| Compound | Space group | Functional | Direct absorption at 589 nm [per μm] |
|---|---|---|---|
| Ag2AsSbS4 | P1 | ML-r2SCAN+rVV10 shifted to the HSE06 gap | 0.9 |
| C16H18ZnN12O2S2 | P-1 | ML-r2SCAN+rVV10 shifted to the HSE06 gap | 0.0 |
| Mg2Sn2GeAs2N3 | C2 | ML-r2SCAN+rVV10 shifted to the HSE06 gap | 10.6 |
| Ge26H18N8Se6 | P-1 | ML-r2SCAN+rVV10 shifted to the HSE06 gap | 3.9 |
| Ag2SnF6 | P4_2/mnm | ML-r2SCAN shifted to the HSE06 gap | 0.0 |
| LaFeN2 | P3_121 | ML-r2SCAN shifted to the HSE06 gap | 0.0 |
| AgMnF3 | Pm-3m | ML-r2SCAN+U shifted to the HSE06 gap | 0.0 |
| Li2AsPS4 | P1 | ML-r2SCAN+rVV10 shifted to the HSE06 gap | 0.0 |
| Li2MgFeO4 | C222_1 | ML-r2SCAN+U shifted to the HSE06 gap | 0.0 |
| CaNiFeO6 | P312 | ML-r2SCAN+U shifted to the HSE06 gap | 2.2 |
| SnGe7Se5S6 | Cm | ML-r2SCAN+rVV10 shifted to the HSE06 gap | 2.7 |
| HfNBr | R-3m | ML-r2SCAN+rVV10 shifted to the HSE06 gap | 0.0 |
| K2ReBr4F2 | I-4 | ML-r2SCAN+rVV10 shifted to the HSE06 gap | 0.0 |
| Pb2CuThS5 | Cmc2_1 | ML-r2SCAN shifted to the HSE06 gap | 0.9 |
| K3AsBr6 | P2_1/c | ML-r2SCAN shifted to the HSE06 gap + SOC | 0.0 |
| NaLiMgCu2F10 | C2 | ML-r2SCAN shifted to the HSE06 gap | 0.0 |
| LiHgTeCl | Pbam | ML-r2SCAN+rVV10 shifted to the HSE06 gap | 0.0 |
| Cs2KMn6Tl3O24 | P-3m1 | ML-r2SCAN shifted to the HSE06 gap | 0.0 |
| HgMnCl4 | P2/m | ML-r2SCAN+rVV10 shifted to the HSE06 gap | 0.0 |
| Ba2Lu4PdPtO10 | C2 | ML-r2SCAN shifted to the HSE06 gap | 0.0 |
| CaNdBH8 | Fmm2 | ML-r2SCAN shifted to the HSE06 gap + SOC | 0.0 |
| C32H22CuN8O4Se4 | P1 | ML-r2SCAN+rVV10 shifted to the HSE06 gap | 0.9 |
| C11H11FeF2O3Se | P-1 | ML-r2SCAN+rVV10 shifted to the HSE06 gap | 0.0 |
| Na3ScV2As2O11 | C2/m | ML-r2SCAN+U shifted to the HSE06 gap | 0.0 |